Neural-network predictions (not simulated directly)

When the La–Cu antisite pair in orthorhombic Cu2La2O5 (Pna21) (charge: 0) is calculated with ML-r²SCAN+U, the close anti-site pair energy is 2.2 eV.

We ran ML-r²SCAN+rVV10 on amorphous Nb28Ti27Ta24Ba21 oxide (remark: a learned potential made the glass) and found that its mass density is 5.4 g/cc.

We ran ML-r²SCAN+U+rVV10 on monoclinic WV2O7 (P21) and found that its heat of formation is -2.3 eV per atom.

When orthorhombic ZrLi4F8 (Pnma) is calculated with ML-r2SCAN, the optical permittivity ε_opt is 2.2.

We ran ML-r²SCAN+rVV10 on monolayer GeS supported on ZrC(100) and found that its Wad (unrelaxed) is 1.0 J/m².

We ran ML-r2SCAN on monoclinic PdAu2BaSeTe3 (Pm) and found that its unscreened plasma frequency is 1.5 eV.

When O on Au's site in BiAuO2 (P21/m) (in the growth that favours it most) is calculated with ML-r²SCAN with HSE06 band edges (remark: further charges may be stable), the defect formation energy at mid-gap is 1.4 eV.

When ScTi on amorphous SiO2 is calculated with ML-r2SCAN (remark: a learned potential made the glass), the W_sep (unrelaxed) is 3.6 J/m².

When I-42d CdSnAs2(110) on Pm-3m Ca3BiN(110) is calculated with ML-r²SCAN+rVV10 with HSE06 band edges, the VBM of CdSnAs2 relative to Ca3BiN is -0.6 eV.

We ran ML-r2SCAN on Mn2CoInN (P4/mmm) and found that its K0 is 129 GPa.

We ran ML-r2SCAN on BaY3ZnS2O11 (P21) (at 300 K) and found that its isotopically pure lattice thermal conductivity is 1.7 W m⁻¹ K⁻¹.

When the (121) surface plane of monoclinic HgCu16Sr7Si8Se32 (C2) is calculated with ML-r2SCAN, the E_surf is 0.4 J/m².

When amorphous K53Te33S14 is calculated with ML-r²SCAN+rVV10 (remark: a learned potential made the glass), the mass density is 4.0 g/cc.

We ran ML-HSE06 on monoclinic protactinium pentafluoride (C2/c) and found that its estimated VBM–CBM gap is 6.5 eV.

We ran ML-r2SCAN on Sc3Bi on amorphous SiO2 (remark: a learned potential made the glass; this method failed a lab check) and found that its effective work function is 3.4 eV.

When a N_{O} center in orthorhombic dicalcium silicate (Pnma) (at the allowed chemical potentials that minimize its formation energy) is calculated with ML-r²SCAN with HSE06 band edges (remark: further charges may be stable), the defect formation energy at mid-gap is 2.0 eV.

We ran ML-r²SCAN+rVV10 on monoclinic RbNaSb(CN)4·3H2O (Cc) and found that its average electron effective mass is 5 m0.

We ran ML-r²SCAN with HSE06's shift on amorphous Hf52Al22Zr21Nb5 oxide (remark: a learned potential made the glass; this method failed a lab check) and found that its estimated Eg (Tauc) is 4.7 eV.

When monoclinic GaTh4GeTe2 (P2/m) is calculated with ML-r²SCAN+rVV10, the estimated VBM–CBM gap is 0.0 eV.

We ran ML-r2SCAN on Au alloyed with Ta (T = 600 K) and found that its free energy change per solute atom on segregation from the bulk to grain boundaries is -0.2 eV.

We ran ML-r²SCAN+rVV10 on triclinic C11H13NO4 (P-1) (for T = 300 K) and found that its isotopically pure lattice thermal conductivity is 1.7 W m⁻¹ K⁻¹.

When the (041) surface plane of orthorhombic PtCuO3 (Cmmm) is calculated with ML-r2SCAN, the work function φ is 6.0 eV.

When trigonal Ta2Ti2O5 (P-3) is calculated with ML-r2SCAN, the heat of formation is -2.7 eV per atom.

We ran ML-r²SCAN+rVV10 on monolayer MoSSe (Se side down) supported on Al(110) and found that its Wad (unrelaxed) is 0.6 J/m².

We ran an ML model of a learned potential on TaSiLaON glass (18.5 at.% Ta, 10.6 at.% Si, 5.1 at.% La, 46.7 at.% O and 19.1 at.% N) and found that its mass density is 6.1 g/cc.

We ran ML-r2SCAN on cubic Ti5Tl12O16 (I23) and found that its estimated VBM–CBM gap is 2.1 eV.

When monoclinic GaFe2Rb3O6 (P21) is calculated with ML-r2SCAN, the estimated VBM–CBM gap is 2.6 eV.

We ran ML-r²SCAN+rVV10 with HSE06 band edges on monolayer Bi2Te3 supported on Ru(10-11) (remark: this method failed a lab check) and found that its Schottky barrier Φn is -0.6 eV.

We ran ML-r²SCAN+rVV10 on Rb3Fe2Cl7 (I4/mmm) and found that its hole effective mass mh* is 10 m0.

We ran ML-r²SCAN+U on rhombohedral HoFe3B4O12 (R32) (remark: without LO-TO splitting) and found that its highest phonon wavenumber at q = 0 (without LO–TO splitting) is 1315 1/cm.

We ran ML-r²SCAN+rVV10 with HSE06 band edges on Cd(0001) [P63/mmc] deposited on SnNb2O6(001) [C2/c] (remark: this method failed a lab check) and found that its Schottky barrier Φn is 0.3 eV.

When the dilute limit of Sr doping in molybdenum is calculated with ML-r2SCAN, the heat of solution with respect to the pure elemental solute is 4.8 eV.